Estimated by a model fitted to DFT

Calculations on a F interstitial paired with a native O interstitial in ordered Hf0.5Zr0.5O2 (space group Pc, no. 7) (long-range-ordered alloy) with estimated HSE06 yield a binding energy (F(i)⁻¹ + O(i)⁰ ⇌ (F(i)-O(i))⁻¹, positive = bound) of 0.42 eV.
With estimated HSE06, we obtain for O on In's site next to Ti on In's site in bixbyite In2O3 (space group Ia-3) a binding energy (Fermi energy at the conduction band edge, positive = bound) of 0.93 eV.
With ML-estimated HSE06, we obtain for Fe on Hf's site next to P on O's site in monoclinic HfO2 (space group P21/c) a binding energy (Fe(Hf)⁻¹ + P(O)⁰ ⇌ (Fe(Hf)-P(O))⁻¹, positive = bound) of 1.24 eV.
Calculations on Ni at the Zn position paired with the Te vacancy in zinc telluride (ZnTe) with ML-HSE06 yield a binding energy (Fermi energy at the conduction band edge, positive = bound) of 0.55 eV.
With surrogate HSE06, we obtain for Zr at the Al position paired with a F interstitial in alpha-alumina (space group R-3c, no. 167) a binding energy (Fermi energy at the conduction band edge, positive = bound) of 0.41 eV.
Calculations on C at the O position paired with a native Zn interstitial in zinc oxide (ZnO) with surrogate HSE06 yield a binding energy (neutral defects, positive = bound) of 2.67 eV.
With ML-predicted HSE06, we obtain for Ge at the Ga position paired with a Na interstitial in β-gallium oxide (space group C2/m, no. 12) a binding energy (neutral defects, positive = bound) of -0.05 eV.
With ML-estimated HSE06, we obtain for interstitial Cl next to interstitial Li in diamond cubic Si (space group Fd-3m) a binding energy (Fermi energy at the conduction band edge, positive = bound) of 0.68 eV.
With surrogate HSE06, we obtain for C at the Zr position paired with Fe at the Zr position in baddeleyite (zirconia) (remark: shallow levels aren't counted) a transition level ε(+4/+3) measured from the VBM of 0.18 eV.
With surrogate HSE06, we obtain for Ba on Ga's site next to Se on N's site in wurtzite GaN (space group P63mc) (remark: shallow levels aren't counted) a transition level ε(+2/+1) measured down from the CBM of 2.86 eV.
Calculations on Sb on Ge's site next to interstitial Fe in rutile GeO2 (space group P42/mnm) with ML-HSE06 yield a binding energy (neutral defects, positive = bound) of 0.16 eV.
Calculations on Ge at the Si position paired with a Cu interstitial in quartz (silica) (space group P3221, no. 154) with ML-estimated HSE06 (remark: shallow levels aren't counted) yield a transition level ε(+2/+1) measured from the VBM of 1.32 eV.
Calculations on vacancy-mediated Y diffusion on the Sn sublattice in tin dioxide (SnO2) (space group P42/mnm, no. 136) (rutile, 5- charge state) with estimated r2SCAN yield a migration barrier of 2.74 eV.
Calculations on interstitial Fe next to interstitial H in zinc-blende SiGe (space group F-43m) (an ordered alloy) with ML-HSE06 (remark: shallow levels aren't counted) yield a transition level ε(+1/0) measured from the VBM of 0.12 eV.
With surrogate r2SCAN, we obtain for Cu migration by the interstitial mechanism in SiC (space group P63mc) (4H, charge 0) a migration barrier of 1.28 eV.
Calculations on the In vacancy paired with a Mn interstitial in indium phosphide (InP) with ML-predicted HSE06 (remark: shallow levels aren't counted) yield a transition level ε(-1/-2) measured from the VBM of 1.33 eV.
With ML-estimated HSE06, we obtain for Al on Ga's site next to Si on Ga's site in zinc-blende GaAs (space group F-43m) a binding energy (Al(Ga)⁰ + Si(Ga)⁺¹ ⇌ (Al(Ga)-Si(Ga))⁺¹, positive = bound) of -0.02 eV.
With ML-estimated HSE06, we obtain for Al on Sc's site next to interstitial Cl in cubic Sc2O3 (space group Ia-3) (remark: shallow levels aren't counted) a transition level ε(0/-1) measured from the VBM of 3.99 eV.
Calculations on Sn at the Mo position paired with a C interstitial in molybdenite (molybdenum disulfide) (space group P63/mmc, no. 194) with ML-estimated HSE06 yield a binding energy (Sn(Mo)⁻² + C(i)⁺¹ ⇌ (Sn(Mo)-C(i))⁻¹, positive = bound) of 1.52 eV.
Calculations on the Zn vacancy paired with a Ni interstitial in zinc-blende ZnS (space group F-43m, no. 216) with ML-predicted HSE06 yield a binding energy (Fermi energy at the conduction band edge, positive = bound) of 0.7 eV.
With estimated HSE06, we obtain for Al on Zn's site next to Re on In's site in InGaZnO4 (space group P2/m) (an ordered alloy) a binding energy (Al(Zn)⁺¹ + Re(In)⁺¹ ⇌ (Al(Zn)-Re(In))⁺², positive = bound) of -0.31 eV.
Calculations on W at the Al position paired with the Al vacancy in aluminum nitride (AlN) with estimated HSE06 (remark: shallow levels aren't counted) yield a transition level ε(+1/0) measured from the VBM of 1.87 eV.
With ML-HSE06, we obtain for O at the N position paired with Sr at the B position in c-boron nitride (remark: shallow levels aren't counted) a transition level ε(-1/-2) measured from the VBM of 5.76 eV.
Calculations on Ga at the Si position paired with Si on the N site in beta-silicon nitride with estimated HSE06 yield a binding energy (Ga(Si)⁰ + Si(N)⁺² + 2 h⁺ ⇌ (Ga(Si)-Si(N))⁺⁴, positive = bound) of 4.04 eV.